crystal & symmetry & method & shear modulus [GPa] \\
\hline
Nd₃SnS₂ & C2/m, No. 12 & ML-DFT (r2SCAN) & 42 \\
Ru₄Fe₃ & P6₃/m, No. 176 & ML-DFT (r2SCAN) & 102 \\
Y₃Al₂ & P4₂/mnm, No. 136 & ML-DFT (r2SCAN) & 37 \\
CrRh & Immm, No. 71 & ML-DFT (r2SCAN) & 97 \\
Ca₈Al₂Ge & Immm, No. 71 & ML-DFT (r2SCAN) & 20 \\
Pd3AuTe8 & C2/m & ML-DFT (r2SCAN) & 23 \\
Li₄Ta₃WO₁₂ & P1, No. 1 & ML-DFT (r2SCAN) & 89 \\
K2MgU2Se6 & C2/m & ML-r2SCAN+rVV10 & 18 \\